Estimated by a model fitted to DFT

| Formula | Method | Remark | Result |
|---|---|---|---|
| film of BaAg2(121) on hexagonal MoTe2(0001) | surrogate r2SCAN+rVV10 | this method failed a lab check: work of separation | interface separation energy 0.8 J/m² |
| film of PtAl(111) on RbDyO2(0001) | surrogate r2SCAN+rVV10 | this method failed a lab check: work of separation | interface separation energy 0.6 J/m² |
| C2/m Ni3Sn4(20-1) on P63mc CdS(10-10) | surrogate r2SCAN+rVV10 | this method failed a lab check: work of separation | interface separation energy 1.1 J/m² |
| film of SnTe(111) on Na2S(111) | surrogate r2SCAN+rVV10 | - | interface separation energy 0.4 J/m² |
| P6/mmm YSi2(11-20) on I4/mcm BaTe2(112) | surrogate r2SCAN+rVV10 | this method failed a lab check: work of separation | interface separation energy 0.8 J/m² |
| film of Sn(110) on cubic GeTe(111) | surrogate r2SCAN+rVV10 | this method failed a lab check: work of separation | interface separation energy 0.7 J/m² |
| film of AlGaN2(110) [wurtzite (10-10)] on SnF3(111) | surrogate r2SCAN+rVV10 | - | interface separation energy 1.6 J/m² |
| film of LaRh(001) on Ag(110) | surrogate r2SCAN+rVV10 | - | interface separation energy 2 J/m² |
| film of Ru(0001) on Nb3Au(111) | surrogate r2SCAN+rVV10 | - | interface separation energy 5.3 J/m² |
| film of MoB2(10-11) on SrIn2P2(0001) | surrogate r2SCAN+rVV10 | this method failed a lab check: work of separation | interface separation energy 2.4 J/m² |
| Sr(111) on InTaO4(−111) (wolframite structure) | surrogate r2SCAN+rVV10 | this method failed a lab check: a work of adhesion's change between two substrates | work of interfacial separation per unit area 2.6 J/m² |
| film of HfRu(110) on Ge2ON2(110) | surrogate r2SCAN+rVV10 | this method failed a lab check: work of separation | interface separation energy 2.9 J/m² |
| film of ThP(100) on KSnAs(10-10) | surrogate r2SCAN+rVV10 | this method failed a lab check: work of separation | interface separation energy 0.9 J/m² |
| P42/mnm TaO2(100) on P63/mcm Ta5N6(0001) | surrogate r2SCAN+rVV10 | - | interface separation energy 2.2 J/m² |
| P6/mmm ScB2(0001) on Pm-3m TbMg(100) | surrogate r2SCAN+rVV10 | - | interface separation energy 4 J/m² |
| film of Li2Se(111) on RbSmS2(0001) | surrogate r2SCAN+rVV10 | - | interface separation energy 0.3 J/m² |